Surrogate-model predictions for possibly hypothetical materials.

Q: What does ML-r2SCAN+rVV10 give for Hg2AlS (P21/m)?
A: The interband ε_2 at 1 eV is 7.5.

Q: What does ML-r2SCAN meta-GGA give for Ru2SnCo2Sc5 (Pmm2)?
A: The interband ε_2 at 1 eV is 34.7.

Q: What does ML-r2SCAN meta-GGA give for Pd3IrSi4 (R3)?
A: The interband ε_2 at 1 eV is 19.8.

Task: estimate the ML-r2SCAN meta-GGA result for AlCaLi2 (Fm-3m).
Answer: interband ε_2 at 1 eV 9.1

Q: What does ML-r2SCAN meta-GGA give for Au8Ga (P1)?
A: The interband ε_2 at 1 eV is 31.7.

Q: What does ML-r2SCAN meta-GGA give for Hf3CAs (Cmcm)?
A: The interband ε_2 at 1 eV is 27.2.

Q: What does ML-r2SCAN meta-GGA give for TaHf6O8 (Fm-3m)?
A: The interband ε_2 at 1 eV is 16.1.

Task: estimate the ML-r2SCAN meta-GGA result for Sc6GeP12Ru20 (Pc).
Answer: interband ε_2 at 1 eV 25.9

Task: estimate the ML-r2SCAN meta-GGA result for CaRu4Ta3 (Pmmm).
Answer: interband ε_2 at 1 eV 24.1

Q: What does ML-r2SCAN meta-GGA give for RuCoNb6 (C2/c)?
A: The interband ε_2 at 1 eV is 65.

Task: estimate the ML-r2SCAN meta-GGA result for W4Mn3 (P6/mmm).
Answer: interband ε_2 at 1 eV 59

Task: estimate the ML-r2SCAN meta-GGA result for ZnMn2Al2 (Ibam).
Answer: interband ε_2 at 1 eV 43.8

Task: estimate the ML-r2SCAN meta-GGA result for FeDyB (P4/nmm).
Answer: interband ε_2 at 1 eV 32.6

Q: What does ML-r2SCAN meta-GGA give for Zr12Ta2In9Si4Ni3 (P3m1)?
A: The interband ε_2 at 1 eV is 34.1.

Q: What does ML-r2SCAN meta-GGA give for Cr6Ga5Cu2Bi4 (I4/mmm)?
A: The interband ε_2 at 1 eV is 34.6.

Q: What does ML-r2SCAN meta-GGA give for Rh2Zn6NdBa (P2/m)?
A: The interband ε_2 at 1 eV is 33.3.